Machine-learning estimates, not calculations

Q: What does ML-estimated HSE06 give for Al on the C sublattice with an extra Li atom between lattice sites as its nearest neighbour in diamond (C)?
A: The complex binding energy for total charge 0 is 1.92 eV.

Q: What does estimated HSE06 give for a nearest-neighbor pair of interstitial C and S at an O site in α-quartz SiO2?
A: The energy gain upon S_O(0) + C_i(0) → S_O–C_i(0) is 1.07 eV.